Approximate values: calculated results with some random noise added.

If you need the (−/2−) level relative to the valence band maximum for the point defect Be_Si in 3C-silicon carbide (F-43m), approximate DFT-r2SCAN gives about 1.36 eV.
For an O_N-F_i pair in wurtzite gallium nitride (P6_3mc) (remark: O_N–F_i(+2) can rearrange into a lower defect), the (2+/0) level relative to the valence band maximum expected from approximate DFT-HSE06 is about -0.43 eV.
In the approximate DFT-HSE06 description of a V_Se-V_Zn pair in zinc-blende ZnSe (F-43m), the (0/2−) level relative to the valence band maximum is about 1.70 eV.
Density functional theory with approximate DFT-HSE06 puts the (0/−) level relative to the valence band maximum for In on Si's site next to interstitial O in diamond cubic Si (Fd-3m) at about 0.12 eV.
If approximate DFT-r2SCAN is used for Li on Al's site next to Zn on Al's site in wurtzite AlN (P63mc), the resulting (+/0) level relative to the valence band maximum is about 0.1 eV.
